Source of all values: a machine-learned model estimating the named method's output, not calculations or measurements. Some random noise has been added.

The segregation energy (final minus initial energy as the dopant leaves the semiconductor interior for the best interface site) for one Mo atom in an interstitial position placed at the Nb3In-on-Si(111) interface (remark: an idealized interface), according to ML-r2SCAN, is about -3.1 eV.
The segregation energy that ML-r2SCAN assigns to the W interstitial at the interface that Si(001) forms with Ta2Si (remark: an idealized interface) is -2.4 eV.
Checked the ML-r2SCAN segregation energy (negative when the best interface site is more stable than a site inside the semiconductor) for Mg on Si(111) with Mn at an interstitial site at the interface (remark: an idealized interface) and got about -1.2 eV.
The ML-r2SCAN value of the segregation energy per atom (most stable interface position minus a position inside the semiconductor) for Bi occupying one Ge site placed at the LaGe-on-Ge(110) interface (remark: an idealized interface) is about -1.5 eV.
According to ML-r2SCAN, the solute segregation energy (energy with the dopant at its preferred interface site less that with it in the semiconductor) for a single Fe interstitial at the interface that Si(110) forms with HfN (remark: an idealized interface) equals about -1.3 eV.
